Output of a DFT surrogate for possibly hypothetical materials

1. BeGeP2 (I-42d), Ga on Ge's site: ML-r2SCAN with HSE06 band edges (remark: further charges may be stable) (-/0) CTL above the VBM 0.1 eV
2. Li₆SbIBr₂ (#73), V_Br center: ML-r2SCAN with HSE06 band edges (remark: further charges may be stable) (-/0) CTL above the VBM 2.3 eV
3. InSiTe₃ (#12), O_Te center: ML-r2SCAN+rVV10 with HSE06 band edges (remark: further charges may be stable) (-/0) CTL above the VBM 1.0 eV
4. Ba₂SiP₄ (#122), Mg_Si center: ML-r2SCAN with HSE06 band edges (remark: further charges may be stable) (-/0) CTL above the VBM 0.4 eV